Learned estimates of DFT results for possibly hypothetical materials (not calculations).

Task: estimate the ML-r²SCAN result for As16Be8GeSn7(1 1 4) (No. 82).
Answer: surface energy σ 0.89 J m-2